Surrogate-model predictions

Hf (10-11) on a CaF2 (110) substrate | ML-r2SCAN+rVV10 (remark: this method failed a lab check: work of separation) | work of separation: 0.97 J/m²
HoMg (100) on a Ti2InN (0001) substrate | ML-r2SCAN+rVV10 | work of separation: 3.08 J/m²
V (100) on a PaN (100) substrate | ML-r2SCAN+rVV10 | work of separation: 3.39 J/m²
Mg(0001) on Ta-ended Ta2AlC(0001) (211 MAX structure) | ML-r2SCAN+rVV10 (remark: this method has passed no lab check, and failed one on pairs that react) | work of separation: 3.15 J/m²
Fe4N (100) on a Mo (111) substrate | ML-r2SCAN+rVV10 | work of separation: 5.04 J/m²
Ru (10-10) on a CoSn2 (101) substrate | ML-r2SCAN+rVV10 | work of separation: 3.34 J/m²
In (001) on an As (0001) substrate | ML-r2SCAN+rVV10 | work of separation: 0.5 J/m²
Fm-3m NaF(100) on Pbcn CaNb2O6(010) | ML-r2SCAN+rVV10 | work of separation: 0.46 J/m²
GaBO3 (10-11) on a FeBO3 (10-11) substrate | ML-r2SCAN+rVV10 | work of separation: 1.15 J/m²
P2/c ScNbO4(110) on Pm-3m Sr3BiN(110) | ML-r2SCAN+rVV10 | work of separation: 1.26 J/m²
Nb5Te4 (100) on a K2Te (111) substrate | ML-r2SCAN+rVV10 (remark: this method failed a lab check: work of separation) | work of separation: 0.21 J/m²
Pm-3m FeNi3(111) on I41/amd Sn(110) | ML-r2SCAN+rVV10 | work of separation: 2.59 J/m²
Ta2GaC (0001) on a Rb2S (110) substrate | ML-r2SCAN+rVV10 (remark: this method failed a lab check: work of separation) | work of separation: 1.24 J/m²
Rh2S3 (100) on a BaF2 (110) substrate | ML-r2SCAN+rVV10 | work of separation: 0.45 J/m²
Li(110) on ZrO2(111) (baddeleyite structure) | ML-r2SCAN+rVV10 (remark: this method failed a lab check: a work of adhesion's change between two substrates) | work of separation: 1.18 J/m²
YIr2 (100) on an AlGa3N4 (010) [wurtzite (11-20)] substrate | ML-r2SCAN+rVV10 (remark: this method failed a lab check: work of separation) | work of separation: 2.58 J/m²
I4/mmm TiGa3(001) on F-43m ZnS(100) | ML-r2SCAN+rVV10 (remark: this method failed a lab check: work of separation) | work of separation: 1.88 J/m²
P63/mmc Ti2InN(0001) on Pm-3m HoTl(111) | ML-r2SCAN+rVV10 | work of separation: 3.02 J/m²
V (100) on a Pd (111) substrate | ML-r2SCAN+rVV10 | work of separation: 4.91 J/m²
Ni2In3 (0001) on a TaB2 (10-11) substrate | ML-r2SCAN+rVV10 | work of separation: 1.88 J/m²
Cu2ZnSnS4 (100) on a K2HgO2 (001) substrate | ML-r2SCAN+rVV10 | work of separation: 0.26 J/m²
BaSnO3 (110) on a cubic GeTe (110) substrate | ML-r2SCAN+rVV10 | work of separation: 1.34 J/m²
Na (110) on anti-CdI2-structured Nb2C (0001) | ML-r2SCAN+rVV10 (remark: this method has passed no lab check, and failed one on pairs that react) | work of separation: 1.41 J/m²
LaPt2 (111) on a Sr3SiO5 (110) substrate | ML-r2SCAN+rVV10 (remark: this method failed a lab check: work of separation) | work of separation: 1.69 J/m²
ZrGe (010) on a Rh (111) substrate | ML-r2SCAN+rVV10 | work of separation: 4.17 J/m²
NaLuS2 (10-14) on a Rb2Se3 (010) substrate | ML-r2SCAN+rVV10 | work of separation: 0.55 J/m²
ThN (100) on a ZrSi2 (001) substrate | ML-r2SCAN+rVV10 | work of separation: 2.05 J/m²
Cu3TaSe4 (100) on a triclinic HfZrO4 (001) [baddeleyite (001)] substrate | ML-r2SCAN+rVV10 | work of separation: 0.63 J/m²
FeAl6 (001) on a NbTe2 (20-1) substrate | ML-r2SCAN+rVV10 | work of separation: 0.83 J/m²
Pnma YF3(111) on R-3m KNdS2(10-11) | ML-r2SCAN+rVV10 | work of separation: 0.89 J/m²
Be (10-10) on a SrO (100) substrate | ML-r2SCAN+rVV10 (remark: this method failed a lab check: work of separation) | work of separation: 1.62 J/m²
Be (10-10) on a NbAs (103) substrate | ML-r2SCAN+rVV10 | work of separation: 2.06 J/m²